ML-r2SCAN gives Ba3EuIn5Ag4Pd2 in #160 a reflectance at the local minimum of the reflection spectrum of 38.6 %.
ML-r2SCAN gives Ag2Zn7Ga2 in #12 a reflectance at the local minimum of the reflection spectrum of 74.3 %.
ML-r2SCAN gives AgNiRhSe4 in Imma a reflectance at the local minimum of the reflection spectrum of 41.2 %.
ML-r2SCAN predicts that Ba2Sr3CAl5 in P-6m2 has a reflectance at the local minimum of the reflection spectrum of 43.5 %.
ML-r2SCAN gives Sr9Cr6Ga9Sn6Ir17 in #134 a reflectance at the local minimum of the reflection spectrum of 43.5 %.
ML-r2SCAN predicts that Dy2Re3Si5 in #72 has a reflectance at the local minimum of the reflection spectrum of 40.7 %.
ML-r2SCAN predicts that Mn2PdSi in #216 has a reflectance at the local minimum of the reflection spectrum of 40.6 %.
ML-r2SCAN predicts that NbAl6Ir3Pd9 in #123 has a reflectance at the local minimum of the reflection spectrum of 49.0 %.
ML-r2SCAN predicts that LaMgPt2As2 in #164 has a reflectance at the local minimum of the reflection spectrum of 36.6 %.
ML-r2SCAN predicts that LaPtAl6 in #123 has a reflectance at the local minimum of the reflection spectrum of 53.0 %.
ML-r2SCAN gives Ni2Al2Ge in #164 a reflectance at the local minimum of the reflection spectrum of 43.8 %.
ML-r2SCAN predicts that CaTiGa in #129 has a reflectance at the local minimum of the reflection spectrum of 42.7 %.
ML-r2SCAN gives LuRh4Sn in #12 a reflectance at the local minimum of the reflection spectrum of 52.2 %.
ML-r2SCAN predicts that Sr2Pd6In3 in #189 has a reflectance at the local minimum of the reflection spectrum of 51.8 %.
ML-r2SCAN predicts that Mg3Mn6Zn48Au7 in R3m has a reflectance at the local minimum of the reflection spectrum of 65.7 %.
ML-r2SCAN predicts that CeAuAl2 in Cmcm has a reflectance at the local minimum of the reflection spectrum of 49.1 %.